Approximate values: calculated results with some random noise added.

The approximate r²SCAN data give the upper limit of the migration energy for three-dimensional diffusion for Ni migration by the vacancy mechanism in TiSi2 (Fddd, C54, on Ti's site, paired with a vacancy of Ti) as 4.4 eV.
Going by approximate HSE06, the pair binding energy for neutral pair from neutral constituents (> 0 is attractive) for F at an interstitial site neighboring a Zr-on-Si substitution in alpha-quartz SiO2 (remark: Zr_Si–F_i can rearrange into a lower defect; F_i can rearrange into a lower defect) should be 0.50 eV.
In the approximate r²SCAN description of Cd dissolved in Co at 700 K, the free energy of solute segregation to grain boundaries is -0.86 eV.
Our approximate r²SCAN estimate of the E_seg per defect for a (11-22) grain boundary in ruthenium with interstitial carbon at both site 2 and site 3 is -1.06 eV.
The approximate r2SCAN+rVV10 value of the reversible work per unit area to separate the interface into two free surfaces for iron(110)/N-terminated ditantalum nitride (11−21) (ε-Fe2N structure) (remark: this method failed its lab check) is 3.52 J/m2.
If you need the change in electron Schottky barrier height for Al for Si in plane 3 (site 3, with 4 Si as neighbours) at a contact of amorphous Ni0.50Si0.50 on Si, sample 4, approximate HSE06 + SOC gives 0.66 eV.
For a Ti-on-Zr substitution neighboring a Ge-on-Zr substitution in monoclinic ZrO2, approximate HSE06 gives the metastable (−1/0) thermodynamic transition level above the valence band edge as about 4.1 eV.
With exchange and correlation described by approximate r²SCAN, the diffusivity activation energy E_A for vacancy-mediated Ti diffusion on the Au sublattice in cubic Au (Fm-3m, fcc) is about 1.62 eV.
Approximate r²SCAN E_seg per defect for the 2× supercell of a Σ27(115) Cu GB with S_Cu at the large-volume site: about -0.8 eV.
The φ_Bn for nickel monosilicide/InAlAs2(110) (remark: this method failed a lab check: a barrier's change between two contacts on one III–V crystal; this method failed a lab check: a barrier's change between two nitrides or other such compounds on Si or Ge), according to approximate r2SCAN with HSE06 band edges, is 0.35 eV.
We report the approximate HSE06 pair binding energy for neutral pair from neutral constituents (> 0 is attractive) for a N-on-O substitution neighboring a La-on-Zr substitution in tetragonal ZrSiO4 (I41/amd) as 0.9 eV.
